None of the values below was calculated or measured; each is a machine-learned estimate of what the named method would yield. Some random noise has been added.

Q: What is the ML-DFT-HSE06 E$_{bind}$ (energy cost of separating the pair) for neutral pair from neutral constituents for a Sc$_{\mathrm{i}}$-Ga$_{\mathrm{Ge}}$ pair in zinc-blende SiGe (F$\bar{4}$3m, #216, ordered alloy)? A: 1.9 eV.
In this work, the best-site segregation energy (interface minus semiconductor interior) for nitrogen occupying one Si site sitting between the ScGe film and the Si(110) surface (remark: an idealized interface) at the ML-DFT-r2SCAN level is -3.6 eV.
Turning to a defect pair of a silver interstitial and a substitutional calcium atom in Si, the ML-DFT-HSE06 binding energy Eb (neutral defects, positive if bound) amounts to 2.8 eV.
Density functional theory with ML-r²SCAN+rVV10 puts the relaxed film-substrate work of separation for the Sn(100)/TaN(110) (rock salt structure) junction incorporating oxygen at 13.5 atoms per nm² (remark: this method has passed no lab check, and failed one on pairs that react) at 0.8 J/m2.
ML-DFT-HSE06 complex binding energy for neutral defects (energy cost of separating the pair) for substitutional Cr adjacent to substitutional Se in α-Ge: 1.77 eV.
In this work, the relaxed work of adhesion for TiO2-terminated BaTiO₃(001) (cubic perovskite structure) covered first with 13.7 atoms/nm² of oxygen and then with Cd(0001) (remark: this method failed a lab check: a work of adhesion's change between two substrates) at the ML-r²SCAN+rVV10 level is 0.8 J/m2.
The short answer is that the ML-DFT-HSE06 binding energy Eb for neutral defects (> 0 is attractive) for Be_Si–Ta_Ge in zinc-blende SiGe (chemically ordered alloy) is 1.16 eV.
The binding energy (positive if they attract) (between neutral defects) for a pair made of substitutional C on the O site and substitutional C on the Ti site in anatase (titania), according to ML-DFT-HSE06, is about 2.2 eV.
The ML-DFT-r2SCAN functional places the interface segregation energy for the Ca₅Si₃/Ge(111) interface with gallium on the Ge sublattice (remark: an idealized interface) at -0.3 eV.
The ML-DFT-r2SCAN prediction for the interface segregation energy (referenced to the dopant inside the semiconductor, negative if the best interface site attracts it) of Sc (hcp) on SiGe(110) with an interstitial tungsten atom at the interface (remark: an idealized interface) is -1.7 eV.
ML-DFT-HSE06 predicts the binding energy (positive if they attract) (between neutral defects) for a pair made of hafnium in an interstitial position and carbon replacing yttrium in C-type yttrium(III) oxide to be about 6.31 eV.
The ML-DFT-r2SCAN prediction for the dopant segregation energy (positive if the dopant prefers the semiconductor interior to every interface site) of the CoSi₂/Ge(111) interface with an extra niobium atom between lattice sites (remark: an idealized interface) is -3.1 eV.
For a single antimony atom replacing Si placed at the Ta₅Si₃-on-Si(111) interface (remark: an idealized interface), the interfacial dopant segregation energy at the ML-DFT-r2SCAN level of theory is -0.2 eV.
System: the vacancy-centred CBe2V cluster in α-germanium; functional: ML-DFT-HSE06; total binding energy (fully separated minus clustered, neutral charge states throughout): 1.2 eV.
[ML-DFT-r2SCAN] The relaxed work of separation (impurity left on the energetically preferred surface) for the interface between W(110) and HfO₂(110) (polar orthorhombic hafnia structure) containing 7.5e14 atoms/cm² of nitrogen (remark: not checked against measurements) is about 1.20 J/m2.
